Learned estimates of DFT results for real and hypothetical materials (not simulated directly).

Sb(0001) contact to monolayer PdSe2 by ML-r2SCAN+rVV10 with HSE06 band edges (remark: this method failed a lab check) => E_c − E_F at the interface 0.77 eV
(In2O3)0.333(GeO2)0.587(SnO2)0.08 glass by ML-r2SCAN+rVV10 (remark: a learned potential made the glass) => Young's modulus (Y) 94 GPa
(ZrO2)0.41(WO3)0.41(TiO2)0.18 glass by ML-r²SCAN (remark: a learned potential made the glass) => ε(0) 15.9
Im-3m Nb(110) on P-3m1 CaMg2As2(0001), fit 2 by ML-r2SCAN+rVV10 with HSE06 band edges (remark: this method failed a lab check) => E_c − E_F at the interface 0.42 eV
cubic Ti3Si (Pm-3n), (321) slab by ML-r²SCAN => surface energy σ 2.03 J/m²
cubic Ru4AlSi3 (Im-3m), (111) slab by ML-r²SCAN => electron work function 4.68 eV
Cu2HgGeS4(110) (I-42m)/WSe2(0001) (P6_3/mmc) heterointerface by ML-r2SCAN+rVV10 with HSE06 band edges => valence band offset ΔE_v (positive if lower in WSe2) -0.52 eV
monoclinic KMg2Ca4Si8O24 (P2/m), V_O⁰, O-rich by ML-r²SCAN => E_form 0.20 eV
monoclinic Eu3B2P2N2 (C2/m) by ML-r2SCAN+rVV10 => estimated band gap 0.00 eV
CaRh3Ge4 (Cm) by ML-r²SCAN => estimated band gap 0.00 eV
NiSi2(111) contact to monolayer WSSe (S side down) by ML-r2SCAN+rVV10 => unrelaxed W_sep 0.35 J/m²
YMg4Cu6Ag (P63/mmc) by ML-r²SCAN => plasma frequency 4.75 eV